Machine-learning estimates, not calculations

According to surrogate r2SCAN+rVV10, a HfC (100)/NbGa₃ (112) stack has a work of interfacial separation of 2.15 J m⁻².
At the surrogate r2SCAN+rVV10 level, a TiB (101)/YPO₄ (110) stack (remark: this method failed a lab check: work of separation) shows a work of interfacial separation of 1.59 J m⁻².
At the surrogate r2SCAN+rVV10 level, a TbZn (111)/zinc-blende BN (110) stack (remark: this method failed a lab check: work of separation) shows a work of interfacial separation of 1.79 J m⁻².
According to surrogate r2SCAN+rVV10, an Al (111)/CaMg₂Bi₂ (101̄1) stack (remark: this method failed a lab check: work of separation) has a work of interfacial separation of 0.66 J m⁻².
At the surrogate r2SCAN+rVV10 level, a HgIn (011̄2)/A15 W (110) stack shows a work of interfacial separation of 2.86 J m⁻².
At the surrogate r2SCAN+rVV10 level, Os (0001) bonded to ZnF₂ (110) (remark: this method failed a lab check: a work of adhesion's change between two substrates) shows a work of separation (WoS) of 0.82 J m⁻².
According to surrogate r2SCAN+rVV10, a Ba₃TiS₅ (001)/GaSb (100) stack has a work of interfacial separation of 0.9 J m⁻².
At the surrogate r2SCAN+rVV10 level, P63/mmc Pt2B(10-10) on Pnma LaYO3(001) (remark: this method failed a lab check: work of separation) shows a work of interfacial separation of 2 J m⁻².
At the surrogate r2SCAN+rVV10 level, a TiAl₃ (101)/NbRuSb (110) stack (remark: this method failed a lab check: work of separation) shows a work of interfacial separation of 2.95 J m⁻².
According to surrogate r2SCAN+rVV10, a Cu₂HgSiSe₄ (010)/LaSeF (101̄0) stack has a work of interfacial separation of 0.3 J m⁻².
According to surrogate r2SCAN+rVV10, Fm-3m Au(111) on P2/c MgWO4(010) (remark: this method failed a lab check: work of separation) has a work of interfacial separation of 0.47 J m⁻².
According to surrogate r2SCAN+rVV10, a PdHg (110)/Ba₃MgNb₂O₉ (011̄1) stack (remark: this method failed a lab check: work of separation) has a work of interfacial separation of 0.71 J m⁻².